Predictions of a model fitted to DFT for possibly hypothetical materials (not first-principles results).

ML-HSE06+SOC gives the ZnS₀.₆₂₅Se₀.₁₂₅Te₀.₂₅/Al₀.₅₆₂₅Ga₀.₄₃₇₅As₀.₉₃₇₅Sb₀.₀₆₂₅ heterojunction, strained to GaAs (001) (remark: this method failed a lab check) a conduction-band offset (Al₀.₅₆₂₅Ga₀.₄₃₇₅As₀.₉₃₇₅Sb₀.₀₆₂₅ minus ZnS₀.₆₂₅Se₀.₁₂₅Te₀.₂₅) of 0.2 eV.
ML-DFT (r2SCAN) predicts that the Zr₂Ga–GaN (0001) interface has an interface energy E_int of -1.3 J/m2.
ML-HSE06+SOC gives Zn0.3125Cd0.6875Se/In0.1875Al0.3125Ga0.5As0.375Sb0.625 on GaSb(001) (remark: this method failed a lab check) a valence-band offset (Zn₀.₃₁₂₅Cd₀.₆₈₇₅Se minus In₀.₁₈₇₅Al₀.₃₁₂₅Ga₀.₅As₀.₃₇₅Sb₀.₆₂₅) of -1.1 eV.
ML-r2SCAN with HSE06 band edges gives Ti incorporated on the Si sublattice in CaMg₃SiN₄ [#88] (in the growth limit that most favours this defect) (remark: further charges may be stable) a formation energy ΔEf with the Fermi level at the center of the bandgap of 0.4 eV.
ML-DFT-PBEsol gives Cr₄Ga₂PoSn₅(101̄4) [#160] a γ_surf of 0.9 J/m2.
ML-HSE06+SOC gives the In₀.₆₂₅Al₀.₃₇₅As/InAs₀.₁₂₅P₀.₈₇₅ heterojunction, strained to GaSb (001) (remark: this method failed a lab check) a conduction-band offset (InAs₀.₁₂₅P₀.₈₇₅ minus In₀.₆₂₅Al₀.₃₇₅As) of -0.1 eV.
ML-hybrid DFT (HSE06) gives Nb incorporated on the Hf sublattice in HfSnS₃ [#62] (remark: further charges may be stable) a (+/0) thermodynamic transition level above the valence band edge of 0.7 eV.
ML-r2SCAN with HSE06 band edges predicts that the OsB₂–N-terminated diamond (110) interface (remark: this method failed a lab check) has a φBn of 2.4 eV.
ML-r2SCAN+rVV10 gives amorphous Ge₀.₃₇Se₀.₂₉Sb₀.₂₁Te₀.₁₃ (remark: a learned potential made the glass) a Young's modulus of elasticity of 30 GPa.
ML-r2SCAN with HSE06 band edges gives Hf2Ni on Ga2AsSb(001) (remark: this method failed a lab check) a φBn of 0.1 eV.
ML-DFT (r2SCAN) predicts that RaCr₂P₂(107) [#139] has a γ_surf of 0.9 J/m2.
ML-DFT (r2SCAN) predicts that ScSe on ZnO(10-10) has an interface energy E_int of -3.2 J/m2.
ML-DFT (r2SCAN) gives amorphous Ca59Zr21Ti13Pd7 (remark: a learned potential made the glass) a ρ of 2.8 g/cm^3.
ML-r2SCAN+rVV10 predicts that the Li (110)–rock salt-structured TaC (110) interface (remark: this method failed a lab check) has a work of interfacial separation per unit area of 3.0 J/m2.
ML-hybrid DFT (HSE06) predicts that Pb(SH)Br [#62] has an ε_inf of 5.4.
ML-DFT (r2SCAN) gives Ru3Sr on amorphous HfO2 (remark: a learned potential made the glass) an unrelaxed W_sep of 2.3 J/m2.
ML-DFT (r2SCAN) gives NbCr₃MoW [#71] a rigidity modulus of 105 GPa.
ML-DFT (r2SCAN) gives Sc₄AgAuN₂ [#38] a Drude plasma energy ħΩ_p of 2.8 eV.
ML-r2SCAN+rVV10 predicts that Gd₂ScSe₃Cl₂F [#3] has a K0 of 56 GPa.
ML-DFT (r2SCAN) predicts that Sr₂(C₃O₃N₃)(OCN) [#101] has an average electron effective mass of 2.0 mₑ.
ML-r2SCAN+rVV10 with HSE06 band edges gives the SiC (100) [F4̄3m]/orthorhombic GeAsSe (001) heterojunction a valence-band offset (SiC minus GeAsSe) of -0.4 eV.
ML-DFT (r2SCAN) predicts that Ti₂GeO₆ [#14] has a rigidity modulus of 98 GPa.
ML-r2SCAN+U gives the (001) surface of Rb2MgV2O7 [P-421m] an ionization energy of 4.5 eV.
ML-r2SCAN+U+rVV10 gives KRbFeBr₄ [#2] a formation energy from the elements of -1.5 eV atom⁻¹.